These notes report only estimates from a machine-learned model of what the named methods would give, not calculations or measurements. Some random noise has been added.

ML-hybrid DFT (HSE06) predicts the neutral-pair binding energy (positive when the pair is more stable than its separate neutral parts) for a vacancy left by a missing Mo atom and Sb on the Se sublattice side by side in MoSe2 monolayer to be 1.7 eV.
Result for MoS2 monolayer with Ca substituting for Mo sitting right next to an empty Mo lattice site (remark: all defects neutral), ML-hybrid DFT (HSE06) level, defect-defect binding energy: 1.3 eV.
For a system consisting of a Mg-for-B substitution paired with a B vacancy in zinc-blende BAs, the ML-hybrid DFT (HSE06) binding energy of the complex (positive if bound) for neutral pair from neutral constituents is about 1.4 eV.
ML-hybrid DFT (HSE06) puts the complex binding energy for neutral defects (positive if bound) for a La substitutional on Be neighboring the Nb interstitial in wurtzite BeO at about 0.6 eV.
Entry for an indium–cadmium defect pair (In_{Ga}–Cd_{Ga}) in beta-Ga2O3: ML-hybrid DFT (HSE06) complex binding energy for neutral defects (isolated defects minus complex) = about 0.14 eV.
Within the ML-hybrid DFT (HSE06) approximation, the association energy (neutral defects, energy released on pairing) for interstitial Fe next to interstitial Mn in anatase TiO2 (I41/amd) takes the value 0.4 eV.
With the ML-hybrid DFT (HSE06) functional, the complex binding energy (sum of the two neutral formation energies minus that of the neutral pair) for a vacant S site in WS2 monolayer after capturing a single Zn adatom works out to 2.7 eV.
As for the Bi-Al pair (Bi_{S}–Alᵢ) in 2H-molybdenum disulfide (P6₃/mmc, No. 194), the association energy (positive = bound) for neutral pair from neutral constituents with ML-hybrid DFT (HSE06) comes out at about 0.5 eV.
Based on ML-hybrid DFT (HSE06), the binding energy of the complex (neutral defects, > 0 is attractive) for the H_Te–C_Te center in zinc telluride (ZnTe) is estimated at 1.0 eV.
Our ML-hybrid DFT (HSE06) estimate of the binding energy (energy cost of separating the pair) for neutral pair from neutral constituents for a vacancy of Ca next to Se on F's site in CaF2 (Fm-3m) is 4.58 eV.
The ML-hybrid DFT (HSE06) number for the association energy for neutral pair from neutral constituents (energy cost of separating the pair) of a Na atom occupying a Hf lattice site next to an O vacancy defect in HfO2 (hafnium(IV) oxide) (#29) is about 7.22 eV.
Here the association energy (positive means attraction) for neutral defects for a Bi substitutional on N complexed with a Bi substitutional on O in N2 O1 Si2 (Cmc2_1, orthorhombic) is given by ML-hybrid DFT (HSE06) as 0.7 eV.
ML-hybrid DFT (HSE06) | a complex of Cr in an interstitial position and B in an interstitial position in cubic ZnSe | binding energy of the complex (neutral pair from neutral constituents, positive means attraction) | about 3.43 eV
For the Eb for neutral pair from neutral constituents (> 0 is attractive) for a pair made of an interstitial fluorine atom and an interstitial copper atom in rutile titanium dioxide (P4₂/mnm), the ML-hybrid DFT (HSE06) value is 2.58 eV.
If ML-hybrid DFT (HSE06) is used for a complex of a hafnium substitutional on lanthanum and a palladium interstitial defect (Hf_La–Pd_i) in A-La2O3, the resulting binding energy of the complex for neutral defects (positive means attraction) is 1.8 eV.
In the case of a pair made of a phosphorus-on-oxygen substitution and a tin-on-silicon substitution in sinoite (Si₂N₂O), the binding energy Eb (> 0 is attractive) for neutral pair from neutral constituents from ML-hybrid DFT (HSE06) is 0.92 eV.
Density functional theory with ML-hybrid DFT (HSE06) puts the binding energy E_b for neutral defects (positive means attraction) for the La–Ca complex (La_Si–Ca_Si) in zincblende silicon carbide at 0.5 eV.
Evaluating the E_b for neutral pair from neutral constituents (positive if bound) for a nearest-neighbor Si_Se–Pd_i pair in 2H-WSe2 with ML-hybrid DFT (HSE06) gives 2.08 eV.
